Machine-learning estimates, not calculations

monoclinic HfO2 (space group P21/c), Mg on Hf's site next to interstitial O by surrogate DFT-HSE06 (remark: shallow levels aren't counted) → transition level above valence band (-2/-4) 3.04 eV
zinc-blende silicon carbide, Cl_C-O_C pair by ML-estimated DFT-HSE06 (remark: shallow levels aren't counted) → transition level above valence band (+5/+3) 0.39 eV
c-silicon, S_Si-Na_i pair by ML-predicted DFT-HSE06 (remark: shallow levels aren't counted) → transition level above valence band (+2/+1) 0.09 eV